Crystal & Symmetry & Method & Predicted band gap with spin-orbit coupling [eV] \\
\hline
As2 O1 Se1 Sr5 & No. 123 & ML-HSE & 1.68 \\
Al3 Co12 W1 & No. 47 & ML-r²SCAN & 0.00 \\